Crystal & Symmetry & System & Theory & Remark & Donor level (+/0) above E_v [eV] \\
\hline
Ca3WO6 (tricalcium tungstate) & R-3, No. 148 & fluorine at the oxygen position (F_O) & ML-HSE06 & further charges may be stable & 3.88 \\
CeO2 (ceria) & Pbcn, No. 60 & oxygen self-interstitial (O_i) & ML-DD-RSH-CAM & further charges may be stable & 1.56 \\
DyRbO2 & R-3m, No. 166 & vanadium at the dysprosium position & ML-r²SCAN with HSE06 band edges & further charges may be stable; 4f levels left out & 2.77 \\
ordered Ga0.875In0.125As & F-43m, No. 216 & gallium self-interstitial (Ga_i) & ML-HSE06 & further charges may be stable & 1.07 \\
InZn4BAs2N8 & P-1, No. 2 & vacancy on the nitrogen sublattice (V_N) & ML-HSE06 & further charges may be stable & 2.28 \\
Sr4SnSe2S3 & Imm2 & Cl on S's site & ML-HSE06 & further charges may be stable & 1.47 \\
HoAgSrSe3 & P2_1/m, No. 11 & strontium-on-silver antisite (Sr_Ag) & ML-r²SCAN+rVV10 with HSE06 band edges & further charges may be stable; 4f levels left out & 1.67 \\
Y2WO6 (yttrium oxytungstate) & P2_12_12_1, No. 19 & hydrogen interstitial (H_i) & ML-HSE06 & further charges may be stable & 3.98 \\
Zn3In2Se6 & R3 & Tm on Zn's site & ML-r²SCAN+rVV10 with HSE06 band edges & further charges may be stable; 4f levels left out & 1.81 \\
V3NbO10 & P2_1, No. 4 & nitrogen at the oxygen position (N_O) & ML-r²SCAN with HSE06 band edges & further charges may be stable & 0.99 \\
ordered CdTe0.875Se0.125 & F-43m, No. 216 & indium at the cadmium position (In_Cd) & ML-HSE06 & further charges may be stable & 1.42 \\
BiLuO4 & I4_1/amd, No. 141 & lead at the bismuth position (Pb_Bi) & ML-r²SCAN with HSE06 band edges & further charges may be stable & 0.73 \\
Sr3GaN3 & P63/m & C on N's site & ML-r²SCAN with HSE06 band edges & further charges may be stable & 0.62 \\
BaTe3 (barium tritelluride) & P-42_1m, No. 113 & antimony at the tellurium position (Sb_Te) & ML-DD-RSH-CAM & further charges may be stable & 0.39 \\
Sr2As2O7 (strontium pyroarsenate) & C2/m, No. 12 & oxygen self-interstitial (O_i) & ML-HSE06 & further charges may be stable & 1.39 \\
BaTiO3 (barium titanate) & R3m, No. 160 & manganese at the titanium position (Mn_Ti) & ML-r²SCAN with HSE06 band edges & further charges may be stable & 1.11 \\